Machine-learned estimates follow: all values approximate what the named method would give, and none is a calculation or measurement. Some random noise has been added.

The ML-DFT-r2SCAN data give the interfacial work of separation (both surfaces relaxed, impurity retained by the one that binds it more strongly) for the TiN(001)/Si-terminated V3Si(111) (A15 structure) junction incorporating Mn at a dose of 7.9e14 cm^-2 (remark: not checked against measurements) as about 2.47 J/m^2.
Note on the Y2In/Si(111) interface with Sb on the Si sublattice (remark: an idealized interface): segregation energy (final minus initial energy as the dopant leaves the semiconductor interior for the best interface site) with ML-DFT-r2SCAN is 0.1 eV.
Method: ML-DFT-HSE06; property: binding energy Eb for neutral pair from neutral constituents (energy cost of separating the pair); structure: a vacancy of La next to Hf on La's site in hexagonal La2O3 (P-3m1); value: 3.4 eV.
Here the E_bind for neutral defects (isolated defects minus complex) for a nearest-neighbor In_{Ge}–Mn_{i} pair in zincblende Si0.5Ge0.5 (ordered alloy phase) is given by ML-DFT-HSE06 as 1.8 eV.
For a system consisting of an overlayer of Sn(100) on Si-terminated Ti3SiC2(0001) (312 MAX structure) with Al impurities at 2.1e14 cm⁻² at the buried interface (remark: not checked against measurements), the ML-DFT-r2SCAN relaxed work of separation (cost per unit area of detaching the film, with the impurity on the more favourable face) is 0.93 J/m^2.
Modelling a B-on-Hf substitution paired with an As-on-Hf substitution in hafnium oxide (HfO₂) (Pca2₁) with ML-DFT-HSE06, one finds that the binding energy (neutral pair from neutral constituents, positive if bound) is about 3.7 eV.
The ML-DFT-HSE06 binding energy (positive if they attract) (between neutral defects) for a vacancy of As next to Cl on As's site in CuAu-I ordered InGaAs2 (P-4m2, an ordered alloy) is 1.3 eV.
The ML-DFT-HSE06 prediction for the total cluster binding energy of the dopant-decorated vacancy Sb2PV in diamond-cubic germanium (remark: all defects neutral) is about 4.58 eV.
Result for the F interstitial paired with interstitial O in bixbyite In2O3 (Ia-3, No. 206), ML-DFT-HSE06 level, pair binding energy (neutral pair from neutral constituents, positive = bound): 0.8 eV.
ML-DFT-HSE06 | Cr on Cu's site next to interstitial Mo in Cu2O (Pn-3m) | binding energy E_b (neutral pair from neutral constituents, positive if bound) | about 2.1 eV
For interstitial B at the interface that Si(110) forms with Ni2Ge (remark: an idealized interface), the interface segregation energy (referenced to the dopant inside the semiconductor, negative if the best interface site attracts it) expected from ML-DFT-r2SCAN is -3.5 eV.
For Cr at an interstitial site at the junction of amorphous Sc0.9Hf0.1O1.55 and Si(001) (remark: an idealized interface; a learned potential made the glass), we find the ML-DFT-r2SCAN best-site segregation energy to be about 0.5 eV.
If you need the binding energy for neutral defects (positive means attraction) for the manganese–niobium complex (Mn_In–Nb_In) in bixbyite indium(III) oxide (Ia3̄, #206), ML-DFT-HSE06 gives 0.0 eV.
For the Hf-P pair (Hf_Ga–P_As) in CuAu-I ordered InGaAs2 (an ordered alloy), ML-DFT-HSE06 gives the E_bind (neutral pair from neutral constituents, positive = bound) as about 0.68 eV.
For a system consisting of the YGe/Si(111) interface with the Te-on-Si substitution (remark: an idealized interface), the ML-DFT-r2SCAN best-site segregation energy (interface minus semiconductor interior) is about -1.8 eV.
As for PtSi(011) (MnP structure) coated with Rh(111), with H at an areal density of 12.2 nm^-2 at the boundary (remark: this method has passed no lab check, and failed one on pairs that react), the relaxed separation work with ML-r²SCAN+rVV10 comes out at about 2.1 J/m^2.
Evaluating the binding energy (positive if they attract) (between neutral defects) for H on Si's site next to interstitial Cu in diamond cubic Si (Fd-3m) with ML-DFT-HSE06 gives about 2.94 eV.
In the case of an interstitial Au atom at the plane of contact between Pt2Ge and Ge(111) (remark: an idealized interface), the interfacial segregation energy (energy at the preferred interface site, taking the semiconductor interior as zero) from ML-DFT-r2SCAN is -1.91 eV.
